Estimated by a model fitted to DFT

estimated r2SCAN+rVV10 gives the NiSi2(110)/Rh(100) interface an ideal work of separation of 4.7 J m⁻².
estimated r2SCAN+rVV10 predicts that the Ti5Al2C3(0001)/CaPtO3(010) interface (remark: this method failed a lab check: work of separation) has an ideal work of separation of 5.8 J m⁻².
estimated r2SCAN+rVV10 gives the Nb2C(011)/LaMg(100) interface an ideal work of separation of 2.3 J m⁻².
estimated r2SCAN+rVV10 predicts that F-43m GaAs(100) on Amm2 KNbO3(100) has an ideal work of separation of 0.7 J m⁻².
estimated r2SCAN+rVV10 gives P63/mmc Ta4AlC3(0001) on P-3m1 Mg3Sb2(0001) (remark: this method failed a lab check: work of separation) an ideal work of separation of 2.2 J m⁻².
estimated r2SCAN+rVV10 predicts that Fd-3m ScNi2(100) on P213 RhSi(111) has an ideal work of separation of 4.2 J m⁻².
estimated r2SCAN+rVV10 gives Ccce AuSn4(001) on Pnnm Ti2Se(010) an ideal work of separation of 2 J m⁻².
estimated r2SCAN+rVV10 gives the Ta5Si3(211)/Ba2ZrS4(001) interface (remark: this method failed a lab check: work of separation) an ideal work of separation of 1.3 J m⁻².